| formula | space group | functional | result |
|---|---|---|---|
| I41/a SrWO4(001)/Pmn21 Cu2MgSiS4(010) heterointerface | - | ML-r2SCAN+rVV10 with HSE06 band edges | valence offset (film less substrate) -2.82 eV |
| MgZn3S4 | Pmn21, No. 31 | ML-r2SCAN+rVV10 | shear modulus 29.2 GPa |